# Predictions of a model fitted to DFT for possibly hypothetical materials

ML-DFT-r2SCAN predicts that the (110) surface of Ca3Mg4Zn4 (space group Immm) has a surface formation energy of 0.77 J m-2. ML-DFT-r2SCAN predicts that the (103) surface of FeRh5Al4 (space group P4/mmm) has a surface formation energy of 2.29 J m-2. ML-DFT-r2SCAN gives the (110) surface of Ca2Mg2Nb18Sn3Sb5 (space group Cmm2) a surface formation energy of 1.43 J m-2. ML-DFT-r2SCAN gives a (1 0 2)-oriented Y2B2Rh4C surface (space group #129) a surface formation energy of 1.99 J m-2. ML-DFT-r2SCAN gives a (0 1 0)-oriented GeAg4 surface (space group #68) a surface formation energy of 0.79 J m-2. ML-DFT-r2SCAN predicts that the (121) surface of Ca2TbAsPd3S2 (space group P1) has a surface formation energy of 0.81 J m-2. ML-DFT-r2SCAN predicts that a (2 1 1)-oriented Mg2LiGa surface (space group #140) has a surface formation energy of 0.75 J m-2. ML-DFT-r2SCAN gives a (0 1 0)-oriented V5Pd surface (space group #65) a surface formation energy of 2.40 J m-2.